# Surrogate-model predictions for materials that may not exist (not simulated directly)

hexagonal SrCa3 in P6/mmm by ML-r²SCAN → formation energy from the elements 0.03 eV atom⁻¹